## La6Zn5In (Immm)
ML-r2SCAN results
Poisson ratio: 0.283

## At1 F2 K3 (No. 164)
ML-r²SCAN+rVV10 shifted to the HSE06 gap results
efficiency of an ideal solar cell 0.5 μm thick by direct absorption: 0.3 %

## Ga2 Ge1 O5 (No. 36), (110) surface, from the bulk band edges
ML-r2SCAN results
electron affinity: 4.49 eV

## Cu3 F1 O8 Se2 Y1 (No. 59)
ML-r²SCAN and HSE06 results
strongest infrared line: 652 cm-1